Estimated by a model fitted to DFT

crystal; theory; remark; work of separation [J/m^2]
hexagonal V2AlC (0001)/aragonite-type LaBO3 (100); ML-estimated r2SCAN+rVV10; this method failed a lab check: work of separation; 1.86
orthorhombic VB (001)/trigonal Sc2C (10-10); ML-estimated r2SCAN+rVV10; -; 3.16
orthorhombic GeSe (001)/tetragonal BiOF (001); ML-estimated r2SCAN+rVV10; -; 0.19
hexagonal LaZn5 (0001)/C15 HfMo2 (111); ML-estimated r2SCAN+rVV10; -; 4.28
Fd-3m SrPd2(111) on P63/mmc Cr2AlC(0001); ML-estimated r2SCAN+rVV10; -; 2.8
orthorhombic MgSiN2 (100)/trigonal Sm2O2S (01-11); ML-estimated r2SCAN+rVV10; -; 1.69
pyrochlore Bi2Ir2O7 (100)/α-Po (100); ML-estimated r2SCAN+rVV10; -; 0.74
orthorhombic Nb5B6 (010)/B2 TiRe (110); ML-estimated r2SCAN+rVV10; -; 4.87
fcc Al (111)/bcc Cs (111); ML-estimated r2SCAN+rVV10; -; 0.6
AlB2-type ThNi2 (10-10)/hexagonal LiO (10-10); ML-estimated r2SCAN+rVV10; this method failed a lab check: work of separation; 3.65
δ-Ni2Si (100)/ferroelectric orthorhombic HfO2 (100); ML-estimated r2SCAN+rVV10; this method failed a lab check: work of separation; 1.71
orthorhombic ScGe (001)/rhombohedral GeSb2Te4 (0001); ML-estimated r2SCAN+rVV10; this method failed a lab check: work of separation; 0.8